Neural-network predictions for possibly hypothetical materials.

Calculations on Sc4CoPt2Rh (R-3m) with ML-r2SCAN meta-GGA yield a speed of sound (transverse waves) of 2.57 km/s. Calculations on Ru2FeMg (Fm-3m) with ML-r2SCAN meta-GGA yield a speed of sound (transverse waves) of 3.22 km/s.